Neural-network predictions for real and hypothetical materials:

a Mg3Si gate on HfO2 was studied in ML-r2SCAN meta-GGA (remark: a learned potential made the glass), where its unrelaxed work of separation equals 2.18 J/m².
Immm LiC(011) on Pa-3 RuSe2(100) was studied in ML-r2SCAN+rVV10 with HSE06 band edges, where its valence offset (film less substrate) equals -1.51 eV.
Sr2CaSb2 (space group Ibam) was studied in ML-r2SCAN+rVV10, where its hole mass equals 0.49 m_e.
the (100) Y5Cu3 surface (space group P4/mmm, no. 123) was studied in ML-r2SCAN+rVV10, where its surface energy equals 1.41 J/m2.